Estimates, from a fitted model

Columns: ML-estimated lattice parameter a [Å]; ML-estimated coefficient of linear thermal expansion [ppm/K]
MgRbAs (#129): 4.605, 23.0
RhFeSr<sub>3</sub>O<sub>6</sub> (#167): 9.56, 11.3
Sc2Fe21B6 (Fm-3m): 9.64, 10.7
Mn3BiC2 (P63/mmc): 3.762, 13.4
Pt<sub>2</sub>InLu (#225): 6.019, 12.7
In<sub>2</sub>CF<sub>2</sub> (#164): 5.128, 21.2
ordered Ho<sub>2</sub>Ga<sub>0.5</sub>In<sub>0.5</sub> (#216): 8.27, 12.3
Rb3P5O14 (P31m): 9.11, 22.8
Zr<sub>2</sub>Ga<sub>0.12</sub>Sb<sub>0.88</sub>C (#194): 3.482, 8.9
KMn4SbO7 (P63mc): 6.94, 11.2
LiAs<sub>4</sub>BrO<sub>6</sub> (#191): 5.192, 21.7
NaBaH<sub>3</sub>C<sub>3</sub>O<sub>6</sub> (#198): 8.83, 23.5